(10-12)-oriented Sr3ScHf2O9 surface [P-3m1, #164]
functional: ML-r²SCAN
surface energy: 1.18 J/m2